- Pt5Se4 (001) (P21/c) on a La2O3 (0001) (P-3m1) substrate: ML-r2SCAN+rVV10 (remark: this method failed a lab check) ideal work of separation 0.73 J m-2